Approximate values from a learned model for known or invented materials (not calculations).

When V<sub>4</sub>Ta<sub>5</sub> [C2/m, No. 12] is calculated with ML-r2SCAN meta-GGA, the interband contribution to ε<sub>2</sub> at 1 eV is 35.8.

When MgCo<sub>4</sub>Ga<sub>3</sub> [R-3m, No. 166] is calculated with ML-r2SCAN meta-GGA, the interband contribution to ε<sub>2</sub> at 1 eV is 24.7.

We ran ML-r2SCAN meta-GGA on Sr3Ag2Cu [Cmmm] and found that its interband contribution to ε<sub>2</sub> at 1 eV is 3.31.

We ran ML-r2SCAN meta-GGA on Pd<sub>3</sub>Pt<sub>2</sub>Cu<sub>3</sub> [Immm, No. 71] and found that its interband contribution to ε<sub>2</sub> at 1 eV is 48.6.

When Sc<sub>4</sub>SbB [C2/c, No. 15] is calculated with ML-r2SCAN meta-GGA, the interband contribution to ε<sub>2</sub> at 1 eV is 25.6.

When Sc<sub>4</sub>Sn<sub>5</sub>Pd [P4/mmm, No. 123] is calculated with ML-r2SCAN meta-GGA, the interband contribution to ε<sub>2</sub> at 1 eV is 32.3.

We ran ML-r2SCAN meta-GGA on BaPd<sub>2</sub>Sn [P6<sub>3</sub>/mmc, No. 194] and found that its interband contribution to ε<sub>2</sub> at 1 eV is 6.6.

When La12ScGa4Ni6 [P4/mmm] is calculated with ML-r2SCAN meta-GGA, the interband contribution to ε<sub>2</sub> at 1 eV is 39.7.

When Sr<sub>3</sub>Mg<sub>8</sub>MnFe<sub>2</sub> [R3m, No. 160] is calculated with ML-r2SCAN meta-GGA, the interband contribution to ε<sub>2</sub> at 1 eV is 34.6.

We ran ML-r2SCAN meta-GGA on Gd<sub>2</sub>PdAu [Pmm2, No. 25] and found that its interband contribution to ε<sub>2</sub> at 1 eV is 34.0.

When HfCo<sub>4</sub>Ga<sub>3</sub> [P4/mmm, No. 123] is calculated with ML-r2SCAN meta-GGA, the interband contribution to ε<sub>2</sub> at 1 eV is 18.3.

When Ga<sub>2</sub>Te<sub>4</sub>Pd<sub>2</sub>RhAu<sub>4</sub> [F-43m, No. 216] is calculated with ML-r2SCAN meta-GGA, the interband contribution to ε<sub>2</sub> at 1 eV is 23.4.

We ran ML-r2SCAN meta-GGA on ZnSn2 [I4/mcm] and found that its interband contribution to ε<sub>2</sub> at 1 eV is 88.

When TiNbVGa [P4mm] is calculated with ML-r2SCAN meta-GGA, the interband contribution to ε<sub>2</sub> at 1 eV is 37.8.

We ran ML-r2SCAN meta-GGA on SmFe4P12 [Im-3] and found that its interband contribution to ε<sub>2</sub> at 1 eV is 3.09.

When CaPd<sub>8</sub>Rh<sub>4</sub> [I4/mmm, No. 139] is calculated with ML-r2SCAN meta-GGA, the interband contribution to ε<sub>2</sub> at 1 eV is 52.7.

When Cu3Au2Sn2 [C2/m] is calculated with ML-r2SCAN meta-GGA, the interband contribution to ε<sub>2</sub> at 1 eV is 45.5.

We ran ML-r2SCAN meta-GGA on MgZn2Al [Cmcm] and found that its interband contribution to ε<sub>2</sub> at 1 eV is 49.3.

When Ta<sub>2</sub>S<sub>4</sub>Mo [R-3m, No. 166] is calculated with ML-r2SCAN meta-GGA, the interband contribution to ε<sub>2</sub> at 1 eV is 8.8.

When TbRu4Au [P21/m] is calculated with ML-r2SCAN meta-GGA, the interband contribution to ε<sub>2</sub> at 1 eV is 60.

When Ni<sub>7</sub>GaAs<sub>2</sub>Se<sub>2</sub> [I4/mmm, No. 139] is calculated with ML-r2SCAN meta-GGA, the interband contribution to ε<sub>2</sub> at 1 eV is 50.0.

When SrMgCuSn<sub>2</sub> [I-4m2, No. 119] is calculated with ML-r2SCAN meta-GGA, the interband contribution to ε<sub>2</sub> at 1 eV is 11.0.

We ran ML-r2SCAN meta-GGA on YNbP [P6<sub>3</sub>/mmc, No. 194] and found that its interband contribution to ε<sub>2</sub> at 1 eV is 23.9.

We ran ML-r2SCAN meta-GGA on Ca<sub>3</sub>P [I-4, No. 82] and found that its interband contribution to ε<sub>2</sub> at 1 eV is 20.2.